Estimated by a model fitted to DFT

With ML-r2SCAN+rVV10, we obtain for hexagonal PdTe(10-10) deposited on hexagonal Zr(10-11) a W_sep of 3.25 J/m2.
With ML-r2SCAN+rVV10, we obtain for L12-ordered CuAu3(100) deposited on cubic Na2Se(110) (remark: this method failed a lab check: work of separation) a W_sep of 1.01 J/m2.
With ML-r2SCAN+rVV10, we obtain for body-centered cubic V(100) deposited on monoclinic Ni3Sn4(001) a W_sep of 3.17 J/m2.
Calculations on cubic NiAl(110) deposited on hexagonal Cd(10-11) with ML-r2SCAN+rVV10 yield a W_sep of 2.08 J/m2.
Calculations on full-Heusler Co2FeSi(110) deposited on tetragonal AlInP2(112) [zincblende (110)] with ML-r2SCAN+rVV10 (remark: this method failed a lab check: work of separation) yield a W_sep of 2.35 J/m2.
With ML-r2SCAN+rVV10, we obtain for I4/mmm In(101) on Pbcn V2C(010) a W_sep of 2.75 J/m2.
Calculations on α-V3S(110) deposited on cubic YPd3(110) with ML-r2SCAN+rVV10 yield a W_sep of 2.91 J/m2.
With ML-r2SCAN+rVV10, we obtain for orthorhombic HfGeTe4(010) deposited on orthorhombic MoO3(100) a W_sep of 0.25 J/m2.
With ML-r2SCAN+rVV10, we obtain for hexagonal MoP(0001) deposited on hexagonal Ti(0001) a W_sep of 5.38 J/m2.
Calculations on Pnma Co2Si(101) on Cmcm NbB(010) with ML-r2SCAN+rVV10 yield a W_sep of 5.25 J/m2.
With ML-r2SCAN+rVV10, we obtain for P63/mmc V2GaC(0001) on Pm-3m ScPt(110) a W_sep of 3.59 J/m2.
Calculations on orthorhombic CuTe(001) deposited on orthorhombic MoGe2(001) with ML-r2SCAN+rVV10 yield a W_sep of 1.08 J/m2.
With ML-r2SCAN+rVV10, we obtain for hexagonal Ru(10-11) deposited on hexagonal Sr(10-10) a W_sep of 2.56 J/m2.
With ML-r2SCAN+rVV10, we obtain for trigonal Si3N4(10-10) deposited on orthorhombic SrSnO3(001) a W_sep of 2.53 J/m2.
Calculations on P-3m1 ZrTe2(0001) on Amm2 BaTiO3(010) with ML-r2SCAN+rVV10 (remark: this method failed a lab check: work of separation) yield a W_sep of 0.31 J/m2.
With ML-r2SCAN+rVV10, we obtain for fcc Cu(100) deposited on orthorhombic PtSi(101) a W_sep of 2.96 J/m2.
Calculations on the Ti-terminated Ti3AlC2(0001) (312 MAX structure)–Al(111) interface with ML-r2SCAN+rVV10 (remark: this method has passed no lab check, and failed one on pairs that react) yield a W_sep of 3.68 J/m2.
Calculations on hexagonal K3P(10-10) deposited on trigonal BaZnO2(10-10) with ML-r2SCAN+rVV10 yield a W_sep of 1.08 J/m2.
With ML-r2SCAN+rVV10, we obtain for β-Co(100) deposited on hexagonal WC(10-10) a W_sep of 4.97 J/m2.
With ML-r2SCAN+rVV10, we obtain for orthorhombic Zr3AlN(021) deposited on orthorhombic GeAsSe(001) (remark: this method failed a lab check: work of separation) a W_sep of 2.14 J/m2.
Calculations on orthorhombic Pd2B(101) deposited on MgCu2-type ZrW2(100) with ML-r2SCAN+rVV10 yield a W_sep of 4.58 J/m2.
With ML-r2SCAN+rVV10, we obtain for the Al-terminated V2AlC(0001) (211 MAX structure)–Sc(0001) interface (remark: this method has passed no lab check, and failed one on pairs that react) a W_sep of 3.2 J/m2.
Calculations on Fm-3m AgBr(111) on P63/mmc CaIn2P2(0001) with ML-r2SCAN+rVV10 yield a W_sep of 0.96 J/m2.
With ML-r2SCAN+rVV10, we obtain for B3 BeTe(110) deposited on cubic Rb2O(110) a W_sep of 0.46 J/m2.